Neural-network predictions for possibly hypothetical materials.

With ML-r2SCAN+rVV10, we obtain for KMg5InO7 (space group P2/m) a ΔHf of -2.66 eV atom⁻¹.